Surrogate-model predictions

1. α-Al2O3 (R-3c), Te substituting for O in the first coordination shell of Sc occupying one Al site: ML-predicted HSE06 (remark: shallow levels aren't counted) thermodynamic +1/0 level above the valence band 2.3 eV
2. monoclinic ZrO2, Si_Zr-Mn_i complex: ML-predicted HSE06 (remark: shallow levels aren't counted) location of ε(0/-1) above the valence band edge 4.42 eV
3. baddeleyite-type HfO2, H interstitial and the P_O substitutional defect side by side: ML-estimated HSE06 (remark: shallow levels aren't counted) 0/-2 charge-state transition energy above the VBM 4.54 eV
4. 4H-SiC, complex of Sc on the C sublattice and substitutional As on the C site at nearest-neighbour separation: surrogate HSE06 (remark: shallow levels aren't counted) transition level above valence band (+2/+1) 0.95 eV